ML estimates (not simulated directly).

compound & space group & functional & elastic constant (C33) [GPa] \\
\hline
Nb1 P1 Pt1 & Pnma & ML-DFT (r2SCAN) & 343 \\
Ga2 Mg1 Ni1 & Cmcm & ML-DFT (r2SCAN) & 138 \\
C1 Cu4 In2 P1 & P$\bar{3}$m1 & ML-DFT (r2SCAN) & 164 \\
Na2 P1 Pt8 & Amm2 & ML-DFT (r2SCAN) & 262 \\
Ho2Fe17N3 & R-3m & ML-DFT (r2SCAN) & 301 \\
Au2 Ba1 Ga6 & P4/mmm & ML-DFT (r2SCAN) & 90 \\
Al1 Ge4 La2 Ni6 Si1 & P4/mmm & ML-DFT (r2SCAN) & 171 \\
B4 Mn3 Ti1 & Pmm2 & ML-DFT (r2SCAN) & 483 \\
B6 Fe14 Pb7 V6 W3 & P1 & ML-DFT (r2SCAN) & 197 \\
Al6 Ba2 Ca1 Si6 & P1 & ML-DFT (r2SCAN) & 107 \\
Cu3 Si2 Y1 & C2/m & ML-DFT (r2SCAN) & 216 \\
Ca2 I3 Ni2 & C2/m & ML-DFT (r2SCAN) & 42 \\